# ML estimates for known or invented materials

VAl2LiN4 in P3m1 | ML-r2SCAN meta-GGA | E_form -1.23 eV per atom
CeTc4O in P-6m2 | ML-r2SCAN meta-GGA | E_form -0.76 eV per atom
ZnSr4Ba in P4/mmm | ML-r2SCAN meta-GGA | E_form -0.06 eV per atom
MnW17Se36 in Amm2 | ML-HSE06+D3 | E_form -0.56 eV per atom
MnTa3Te8 in R3m | ML-r2SCAN+rVV10 | E_form -0.35 eV per atom
HfBa6O8 in Fm-3m | ML-HSE06 hybrid DFT | E_form -2.81 eV per atom
IrBa2O4 in C2 | ML-r2SCAN meta-GGA | E_form -2.12 eV per atom
AlCr5B2Mo3 in R3m | ML-r2SCAN meta-GGA | E_form -0.08 eV per atom